About these data: all values are estimated by a machine-learned model of the named method and are neither calculated nor measured. Some random noise has been added.

With exchange and correlation described by estimated HSE06, the defect-pair binding energy for O at an interstitial site and As occupying one Si site on neighbouring sites in SiGe, ordered as zinc blende (the real alloy is random) (remark: all defects neutral) is about 0.3 eV.
Next is one O atom in an interstitial position located at the Si(110)/Lu boundary (remark: an idealized interface), where estimated r2SCAN puts the interface segregation energy (referenced to the dopant inside the semiconductor, negative if the best interface site attracts it) at -1.5 eV.
For the interfacial segregation energy (energy at the preferred interface site, taking the semiconductor interior as zero) for Cu at an interstitial site in the interfacial region of amorphous Dy0.6Hf0.4O1.7/SiGe3(001) (remark: an idealized interface; a learned potential made the glass), the estimated r2SCAN value is -1.8 eV.
For Tl(0001)/aluminium diboride-type MgB2(10-11) with 8.7 Mg atoms per square nanometre between film and substrate (remark: this method has passed no lab check, and failed one on pairs that react), estimated r2SCAN+rVV10 gives the relaxed separation energy per unit area as about 1.25 J/m2.
The estimated r2SCAN number for the relaxed work of separation of the Sn(100)/Si3N4(0001) (β-silicon nitride structure) boundary decorated with Al at 0.81 monolayer coverage (remark: not checked against measurements) is 0.99 J/m².
The estimated HSE06 number for the pair binding energy (neutral charge states, negative if unbound) of anatase TiO2 with Sr occupying one Ti site sitting right next to a single Ta interstitial is about 4.61 eV.
Evaluating the defect-defect binding energy for the nearest-neighbour pair of Na at an interstitial site and the N-on-Te substitution in zinc-blende ZnTe (remark: all defects neutral) with estimated HSE06 gives 2.1 eV.
Evaluating the binding energy (neutral pair relative to its separate neutral parts, positive if bound) for germanium containing a single C interstitial and the Cr_i defect as nearest neighbours with estimated HSE06 gives 2.1 eV.
For the binding energy (energy released when two neutral defects form a neutral pair) for an extra B atom between lattice sites as a nearest neighbour of a single Ni atom replacing Zr in ZrO2, the estimated HSE06 value is 7.4 eV.
Density functional theory with estimated HSE06 puts the association energy (energy released on pairing, with all species neutral) for an interstitial Zn atom immediately neighbouring an extra C atom between lattice sites in hexagonal La2O3 at about 4.2 eV.
For a system consisting of one Fe atom in an interstitial position attached to the B2V complex in germanium, the estimated HSE06 interstitial detachment energy (cost of moving the added interstitial far from the cluster, all species neutral) is 3.80 eV.
Within the estimated r2SCAN approximation, the bulk-to-interface transfer energy (dopant energy at the best interface site minus that in the semiconductor) for the Al/Si(110) heterointerface hosting the Cu interstitial (remark: an idealized interface) takes the value about -2.04 eV.
